Surrogate-model predictions

Compound, Functional, Remark, Result
hexagonal WC (101̄0) on cubic CdSe (100), surrogate r²SCAN+rVV10, this method failed a lab check: work of separation, separation work 1.2 J m-2
Pnma NiSi(001) on Fm-3m TbAs(100), surrogate r²SCAN+rVV10, -, separation work 1.61 J m-2
Fm-3m BaF2(111) on R-3m YOF(0001), surrogate r²SCAN+rVV10, -, separation work 0.53 J m-2
trigonal Ta₂C (101̄0) on orthorhombic PtGe₂ (101), surrogate r²SCAN+rVV10, -, separation work 4.04 J m-2
MAX-phase Ti₂GaN (0001) on trigonal Mg₄Ta₂O₉ (0001), surrogate r²SCAN+rVV10, this method failed a lab check: work of separation, separation work 2.52 J m-2
trigonal Ti₆O (0001) on trigonal Li₂ZrF₆ (101̄0), surrogate r²SCAN+rVV10, this method failed a lab check: work of separation, separation work 0.73 J m-2
Cmcm ZrSi2(001) on I4/mmm K2HgO2(001), surrogate r²SCAN+rVV10, this method failed a lab check: work of separation, separation work 0.45 J m-2
P6/mmm YGa2(10-11) on Fm-3m Co(111), surrogate r²SCAN+rVV10, -, separation work 3.17 J m-2
cubic YPd₃ (111) on trigonal ZrSe₂ (0001), surrogate r²SCAN+rVV10, this method failed a lab check: work of separation, separation work 1.34 J m-2
hexagonal Dy (0001) on cubic TaIr₃ (111), surrogate r²SCAN+rVV10, -, separation work 4.25 J m-2
cubic CdS (110) on tetragonal Bi₂O₂Te (103), surrogate r²SCAN+rVV10, -, separation work 0.6 J m-2
face-centered cubic Ag (110) on tetragonal Sn (110), surrogate r²SCAN+rVV10, -, separation work 1.83 J m-2
cubic ZrC (100) on tetragonal Ti₅Si₄ (101), surrogate r²SCAN+rVV10, -, separation work 2.56 J m-2
MAX-phase Ti₂GaN (0001) on FeSi-type PdGa (100), surrogate r²SCAN+rVV10, -, separation work 3.74 J m-2
P63/mmc CuScO2(11-22) on Fm-3m CaS(100), surrogate r²SCAN+rVV10, -, separation work 1.66 J m-2
trigonal Ta₂C (0001) on hexagonal Hf₅Ge₃ (0001), surrogate r²SCAN+rVV10, -, separation work 4.39 J m-2
orthorhombic Nb₂C (100) on trigonal TiSe₂ (0001), surrogate r²SCAN+rVV10, -, separation work 2.19 J m-2
Al(111) on YVO4(110) (zircon structure), surrogate r²SCAN+rVV10, this method failed a lab check: a work of adhesion's change between two substrates, ideal work of separation (W_sep) 0.81 J m-2
hexagonal CaIn₂P₂ (0001) on orthorhombic perovskite BaTiO₃ (100), surrogate r²SCAN+rVV10, -, separation work 0.99 J m-2
α-B₆O (101̄1) on tetragonal GeO₂ (101), surrogate r²SCAN+rVV10, -, separation work 3.61 J m-2
NaCl-type ErAs (100) on cubic Ba₃SnO (100), surrogate r²SCAN+rVV10, -, separation work 1.12 J m-2
trigonal Ag₂F (101̄0) on tetragonal MgF₂ (101), surrogate r²SCAN+rVV10, this method failed a lab check: work of separation, separation work 0.79 J m-2
Pb (111) deposited on CaCO₃ (101̄4), surrogate r²SCAN+rVV10, this method failed a lab check: a work of adhesion's change between two substrates, ideal work of separation (W_sep) 0.35 J m-2
zircon-type HfSiO₄ (101) on trigonal MgBr₂ (0001), surrogate r²SCAN+rVV10, -, separation work 0.39 J m-2
body-centered cubic V (100) on orthorhombic Nb₂C (100), surrogate r²SCAN+rVV10, -, separation work 4.73 J m-2
Fm-3m Co2MnAl(100) on Cmcm HfSi2(010), surrogate r²SCAN+rVV10, -, separation work 4.4 J m-2
hexagonal Be (0001) on rhombohedral Sr₂NI (0001), surrogate r²SCAN+rVV10, this method failed a lab check: work of separation, separation work 0.17 J m-2
orthorhombic HfSi (001) on orthorhombic Zr₂Se (110), surrogate r²SCAN+rVV10, -, separation work 3.32 J m-2
tetragonal Ta₂Si (112) on face-centered cubic Au (111), surrogate r²SCAN+rVV10, -, separation work 3.27 J m-2
cubic RuAl (110) on rhombohedral MgPdF₆ (0001), surrogate r²SCAN+rVV10, this method failed a lab check: work of separation, separation work 3.58 J m-2
hexagonal Ru₂B₃ (101̄0) on body-centered cubic Na (110), surrogate r²SCAN+rVV10, -, separation work 1.7 J m-2
orthorhombic perovskite SrNbO₃ (010) on matlockite-type CaHBr (001), surrogate r²SCAN+rVV10, this method failed a lab check: work of separation, separation work 0.83 J m-2